According to ML-HSE06, the (100) surface of Ca2CdCr2O8·2H2O (space group P-1) (from the bulk band edges) has an ionization potential of 6.71 eV.

At the ML-r2SCAN level, the (103) surface of MgTiRe (space group Imma) shows a workfunction of 3.84 eV.

At the ML-r2SCAN+rVV10 level, Zn0.49Hf0.31P0.15Sn0.05Ox glass (remark: a learned potential made the glass) shows a ρ of 6.48 g/cc.

According to ML-r2SCAN, NdMn21Ag2Ge14 (space group P1) (remark: 4f levels left out) has a predicted band gap E_g of 0.00 eV.

According to ML-r2SCAN, the Sr4TiN4(010) surface (space group P-1) has an E_surf of 0.82 J m⁻².

At the ML-PBEsol+U level, LiRa2AtO6 (space group Fm-3m) shows a low-frequency dielectric constant of 21.1.

At the ML-r2SCAN level, KAlMo2O8 (space group P-3m1) shows an electron band mass of 6.3 mₑ.

According to an ML model of a dielectric-dependent hybrid + spin-orbit coupling, LaAlO3/Ba0.5Sr0.5Hf0.25Ti0.75O3 on NaTa0.75Nb0.25O3(001) (remark: this method failed a lab check) has a valence band offset E_v(LaAlO3) − E_v(Ba0.5Sr0.5Hf0.25Ti0.75O3) of -0.04 eV.

According to ML-r2SCAN+rVV10, Cs6NiSi2S8 (space group P-1) has a predicted band gap E_g of 1.50 eV.

According to ML-r2SCAN+rVV10 with HSE06 band edges, In vacancy in CsIn3S5 (space group P21) (remark: further charges may be stable) has a (0/-1) acceptor level above the valence band of 1.21 eV.

According to ML-r2SCAN, the NbAg4(100) surface (space group Cmcm) has a workfunction of 4.28 eV.

At the ML-r2SCAN level, MgP2O6 (space group C2/c) shows a valence-band hole effective mass of 4.1 mₑ.

According to ML-RPBE, the (0001) surface of Mo2C (space group P-31m) has a RPBE adsorption energy of CO of -1.99 eV.

At the ML-r2SCAN level, Te2O3(BO3)2 (space group R32) shows a r2SCAN high-frequency relative permittivity of 3.35.

At the ML-HSE06 + spin-orbit coupling level, the Si/Zn0.6875Mg0.3125S0.625Te0.375 heterojunction, coherently strained to (110)-oriented GaAs (remark: this method failed a lab check) shows a valence band offset E_v(Si) − E_v(Zn0.6875Mg0.3125S0.625Te0.375) of 0.64 eV.

According to ML-r2SCAN+rVV10, cubic SrSe(100) on an orthorhombic Al4CO4(010) substrate (remark: this method failed a lab check) has a work of separation (WoS) of 0.61 J m⁻².